Surrogate-model predictions

| compound | functional | remark | result |
|---|---|---|---|
| orthorhombic Cu₂SnTe₃(121)/orthorhombic silicon disulfide (100) interface | ML-estimated r²SCAN+rVV10 | this method failed a lab check: work of separation | separation work 0.2 J/m2 |
| cubic aluminum(100)/cubic scandium trialuminide (110) interface | ML-estimated r²SCAN+rVV10 | - | separation work 2.3 J/m2 |
| tetragonal Rb₂CaH₄(001)/cubic indium antimonide (110) interface | ML-estimated r²SCAN+rVV10 | - | separation work 0.2 J/m2 |
| tetragonal Zr₅Te₄(100)/cubic YPt₂(110) interface | ML-estimated r²SCAN+rVV10 | - | separation work 1.4 J/m2 |
| hexagonal dysprosium(0001)/cubic hafnium nitride (100) interface | ML-estimated r²SCAN+rVV10 | - | separation work 2.5 J/m2 |
| yttrium(0001) on Ti-terminated pentatitanium trisilicide (0001) | ML-estimated r²SCAN+rVV10 | this method has passed no lab check, and failed one on pairs that react | ideal work of separation (W_sep) 2.7 J/m2 |
| cubic aluminum(110)/cubic titanium nitride (100) interface | ML-estimated r²SCAN+rVV10 | - | separation work 1.2 J/m2 |
| Pd(111) on HfN(110) (rock salt structure) | ML-estimated r²SCAN+rVV10 | this method has passed no lab check, and failed one on pairs that react | ideal work of separation (W_sep) 4.2 J/m2 |
| orthorhombic zirconium monogermanide (001)/hexagonal scandium monotelluride (10-13) interface | ML-estimated r²SCAN+rVV10 | - | separation work 1.7 J/m2 |
| cubic zirconium nitride (100)/cubic SiC₂N₄(100) interface | ML-estimated r²SCAN+rVV10 | this method failed a lab check: work of separation | separation work 1.6 J/m2 |
| lead(001) on pentatitanium trisilicide (10−10) | ML-estimated r²SCAN+rVV10 | this method has passed no lab check, and failed one on pairs that react | ideal work of separation (W_sep) 1.5 J/m2 |
| hexagonal magnesium(0001)/cubic NdCd(100) interface | ML-estimated r²SCAN+rVV10 | - | separation work 1.5 J/m2 |